Estimated by a model fitted to DFT

## cuprite Cu2O, Zn on Cu's site next to interstitial Cr
ML-HSE06 results
binding energy with pair and constituents neutral: 0.72 eV

## cassiterite (SnO2), substitutional Fe on the Sn site in the first coordination shell of the O-on-Sn substitution
surrogate HSE06 results
complex binding energy with E_F at the conduction band's bottom: 0.6 eV

## bulk 2H-WS2, P-on-S substitution directly beside a single Cr interstitial
ML-estimated HSE06 results
binding energy (attraction positive) for P_S(-1) + Cr_i(+2) → P_S–Cr_i(+1): 1.36 eV

## zinc-blende InP, Sn on In's site next to Y on In's site
estimated HSE06 results
charge-neutral pair binding energy: 0 eV